Rough figures, taken from calculations and perturbed at random

compound	space group	system	functional	remark	result
silicon	-	Au_Si-Fe_i complex	approximate HSE06	-	complex binding energy with E_F at the conduction band's bottom 0.69 eV
Hf0.5Zr0.5O2 in hafnia's polar orthorhombic form, with Hf and Zr in alternate (001) planes	-	first-neighbour pair formed by one Y atom in place of a host Zr atom and a vacancy on the O sublattice	approximate HSE06	-	CBM-referenced depth of ε(+2/+1) 5.14 eV
hexagonal La2O3	P-3m1	complex of a Hf atom occupying a La site and a Hf_La substitution	approximate HSE06	-	binding energy (positive if they attract) (Hf_La(-1) + Hf_La(-1) → Hf_La–Hf_La(-2)) 0.58 eV
monoclinic HfO2	P21/c	nearest-neighbour configuration of the Y-on-Hf substitution and N substituting for O	approximate HSE06	-	binding energy (positive if they attract) (N_O(+4) + Y_Hf(-1) → N_O–Y_Hf(+3)) 0.96 eV
Al2O3	C2/m	C migration by the vacancy mechanism, θ-phase, on O's site, paired with a vacancy of O, charge 0	approximate r2SCAN	r2SCAN's barrier changed by +0.39 eV from the smaller supercell to the larger, so it may not be converged in the cell's size	activation energy for migration (along [0 1 0]) 3.21 eV
CaF2	Fm-3m	La_Ca-O_F complex	approximate HSE06	the host may rearrange around La_Ca–O_F(-2); the host may rearrange around La_Ca(-1)	binding energy associated with La_Ca(-1) + O_F(-1) → La_Ca–O_F(-2) -0.12 eV
h-BN	P63/mmc	C_N-C_N pair	approximate HSE06	-	transition level for 0/-1 relative to the VBM 1.72 eV
rhombohedral LaAlO3	R-3c	complex of Hf substituting for Al and a Mg_Al substitution	approximate HSE06	-	+1/0 thermodynamic level (from VBM) 0.65 eV
garnet Y3Al5O12	-	interstitial Ni atoms in the 0 charge state	approximate HSE06	-	activation energy for migration (in all three dimensions) 1.01 eV
monoclinic ZrO2	-	nearest-neighbor pair of titanium at a zirconium site and substitutional scandium on the zirconium sublattice	approximate HSE06	-	E_B (neutral) 0.12 eV
bixbyite In2O3	-	Ru interstitial carrying total charge +4, unpaired electrons: 2	approximate HSE06	The lowest form's or the saddle's largest moves, in the smaller cell and then in HSE06, add up to over 0.8 Å, so HSE06's value is less sure	hopping barrier for long-range diffusion (in all three dimensions) 1.7 eV
bixbyite Y2O3	-	H atom at an interstitial site paired with an O_i interstitial	approximate HSE06	-	binding energy of the complex formed via H_i(-1) + O_i(-2) → H_i–O_i(-3) 0.17 eV
tetragonal SrTiO3	-	aluminum at a titanium site next to interstitial hydrogen	approximate HSE06	sensitive to the host's soft mode; the perfect host can distort, which the reference lacks	binding energy (attraction positive) for Al_Ti(-1) + H_i(+1) → Al_Ti–H_i(0) -0.05 eV
alpha-quartz SiO2	P3221	nearest-neighbour configuration of an extra H atom between lattice sites and the N_O substitutional defect	approximate HSE06	N_O–H_i(-2) is lower with its parts further apart	complex binding energy for total charge -2 -0.63 eV
hafnon (HfSiO4)	-	B on Si's site next to N on O's site	approximate HSE06	B_Si–N_O(+1) has rearranged away from the named sites	ε(+1/-1) referenced to the valence band edge 2.44 eV
cuprite (Cu2O)	-	Na occupying one Cu site in the first coordination shell of substitutional N on the O site	approximate HSE06	-	neutral binding energy -0.57 eV
zinc-blende ZnSe	-	Ca_Zn–V_Zn pair in charge state -2	approximate r2SCAN	The r2SCAN search in 128 sites also met a path whose top is at only about 1.3 eV	rate-limiting migration barrier (in all three dimensions) 1.79 eV
4H-SiC	-	Al_Si-C_i complex	approximate HSE06	-	thermodynamic charge transition level (+3/+1) from the valence band -0.28 eV
2H-WS2	-	interstitial hydrogen	approximate HSE06	-	E(+1/0) − E_VBM 0.62 eV
wurtzite AlN	P63mc	Sc at an Al site paired with Y replacing an Al atom	approximate HSE06	-	binding energy (positive if they attract) (Sc_Al(0) + Y_Al(0) + e⁻ → Sc_Al–Y_Al(-1)) 0.06 eV
alpha-GaN	-	substitutional Sn on the Ga site paired with S substituting for N at nearest-neighbour distance	approximate HSE06	-	binding energy evaluated at the valence band's top -0.92 eV
zinc-blende SiGe	-	1NN complex of P on the Ge sublattice with the P_Ge substitutional defect, an ordered alloy	approximate HSE06	P_Ge–P_Ge can rearrange into a lower defect	position of the +2/+1 level above the VBM 1.15 eV
zinc-blende InP	-	Sn at a site normally held by In with N substituting for P as its nearest neighbour	approximate HSE06	-	binding energy of the complex formed via N_P(0) + Sn_In(+1) + e⁻ → N_P–Sn_In(0) 0.31 eV
β-Ga2O3	-	C on O's site next to S on O's site	approximate HSE06	at or just beyond a band edge in HSE06	energy of the 0/-2 transition above the valence band top 4.88 eV
TiO2	-	interstitial Br atom in the +1 charge state, rutile	approximate r2SCAN	-	migration enthalpy (in all three dimensions) 1.34 eV
GeO2	-	+2 state of Ca in interstitial configuration, α-quartz	approximate r2SCAN	-	migration barrier (along [0 0 1]) 0.34 eV
β-Si3N4	-	Hf on Si's site next to Si on N's site	approximate HSE06	-	binding energy with the Fermi level at mid-gap 0.31 eV
rutile SnO2	-	complex of In occupying one Sn site and an extra H atom between lattice sites at nearest-neighbour separation	approximate HSE06	-	association energy for In_Sn(-1) + H_i(+1) → In_Sn–H_i(0) 0.82 eV
YF3	-	Si_i, q = +4, orthorhombic	approximate r2SCAN	1 of the search's elastic bands or relaxations gave no result, which could hide a lower path	migration barrier (along [0 1 0]) 2.31 eV
LiTaO3	R3c	H in interstitial configuration with charge +1, rhombohedral	approximate r2SCAN	-	diffusion barrier (along [1 -1 -1]) 0.14 eV
AlAs	F-43m	0 state of the interstitial Ge atom, zinc-blende	approximate r2SCAN	-	rate-limiting migration barrier (in all three dimensions) 0.68 eV
InGaZnO4	P2/m	one Sn atom in place of a host Ga atom immediately neighbouring one Si atom in place of a host Ga atom, an ordered alloy	approximate HSE06	at or just beyond a band edge in HSE06	transition level above valence band (+2/0) 2.71 eV